Task: estimate the ML-LDA result for NpTa2Be4PC2 (P-31c).
Answer: estimated band gap 0.00 eV

Task: estimate the ML-PBEsol result for SrCu6GeTl6O14 (R-3).
Answer: estimated band gap 0.14 eV